Surrogate-model predictions

estimated HSE06 run on 2H-tungsten disulphide, interstitial N atom next to an interstitial Na atom (N_{i}–Na_{i}) (remark: shallow levels aren't counted) finished: trap depth Ec − Et (+1/0) = 1.23 eV
ML-HSE06 run on rhombohedral LAO, Ba substitutional on La next to an interstitial C atom (Ba_{La}–C_{i}) (remark: shallow levels aren't counted) finished: trap level Et − Ev (-1/-2) = 4.05 eV
ML-predicted HSE06 run on beta-gallium(III) oxide in C2/m, P substitutional on O next to a Zn substitutional on Ga (P_{O}–Zn_{Ga}) (remark: shallow levels aren't counted) finished: trap level Et − Ev (-1/-2) = 3.25 eV
ML-HSE06 run on rutile germania in P42/mnm, interstitial Fe (Fe_{i}) diffusion, charge state +3 finished: migration barrier = 0.88 eV
ML-predicted HSE06 run on carbon in Fd-3m, substitutional Al atom next to a substitutional Sb atom (Al_{C}–Sb_{C}) (remark: shallow levels aren't counted) finished: trap level Et − Ev (+1/0) = 1.77 eV
estimated HSE06 run on 2H-aluminum nitride, C substitutional on Al next to an Y substitutional on Al (C_{Al}–Y_{Al}) finished: Eb for neutral pair from neutral constituents (positive = bound) = 0.87 eV
ML-r²SCAN run on zinc-blende ZnTe in F-43m, interstitial Cu (Cu_{i}) diffusion, charge state 0 finished: migration barrier = 0.28 eV
ML-predicted HSE06 run on wurtzite zinc(II) oxide in P63mc, V_{O}-mediated Te_{O} diffusion, charge state +2 finished: migration barrier = 2.15 eV